# Surrogate-model predictions for real and hypothetical materials

With ML-r²SCAN+rVV10, we obtain for a (010) slab of Sr2CaAs2 (Ibam, #72) an ionization energy of 3.29 eV.
With ML-r²SCAN on a learned potential's paths, we obtain for interstitial copper diffusion in Ga-1212 Sr2EuCu2GaO7 (ion charge: 2, path: the easiest) a migration barrier of 0.50 eV.
Calculations on (Al2O3)0.452(Sc2O3)0.287(SiO2)0.174(TiO2)0.087 glass with ML-r²SCAN (remark: a learned potential made the glass) yield a predicted gap with tail states of 3.52 eV.
With ML-r²SCAN+rVV10, we obtain for a film of P-31c Ti3O(0001) on R32 Ni3S2(10-11), fit 3 (remark: this method failed a lab check) a work of separation of 3.74 J/m².
Calculations on Si3Bi2B12Sb6As9 (P6/mmm) with ML-r²SCAN yield a plasma frequency of 2.40 eV.
With ML-r²SCAN, we obtain for NiPt4Zn3 (I4/mmm) a plasma frequency of 4.66 eV.
With ML-r²SCAN+rVV10, we obtain for C9H10HoN3O9 (P-1, #2) a bulk modulus of 28.7 GPa.
Calculations on Ti3S2 (I4/mmm, #139) with ML-r²SCAN yield a phonon-limited resistivity at 300 K of 33.0 μΩ cm.
With ML-r²SCAN+rVV10, we obtain for In2MoN2 (Pmm2, #25) a formation energy of -0.29 eV/atom.
Calculations on a (132) slab of CaBiN (Pccm, #49) with ML-r²SCAN yield a surface energy of 0.44 J/m2.
With ML-r²SCAN+rVV10, we obtain for In3Sn2PbSe3 (P4332, #212) (remark: without LO-TO splitting) a highest zone-center phonon frequency of 165 cm-1.
With ML-r²SCAN with HSE06's shift, we obtain for (SiO2)0.718(La2O3)0.282 glass (remark: a learned potential made the glass; this method failed a lab check) a predicted Tauc gap of 6.37 eV.